Estimates, from a fitted model

Columns: ML-estimated fundamental band gap [eV]; ML-estimated heat conductivity [W/(m K)]; ML-estimated ΔH_f [eV/atom]
Tb0.05La0.95Br3: 5.29 0.79 -2.4
Ca0.3Ba0.7Na4B2O6: 4.88 1.57 -2.5
In1 Os1 S1: 0.75 6.6 -0.32
S5 Sm2 Sn1: 1.55 1.41 -1.7
Eu2 Ga1 La1 Te5: 1.01 0.73 -1.5
TiEu2S0.05O4.95: 3.13 3.28 -3.5
Ag2 Ni1 O4: 0.69 2.91 -0.43
Ge0.26Te0.2Pb0.74Se0.8: 0.41 0.491 -0.42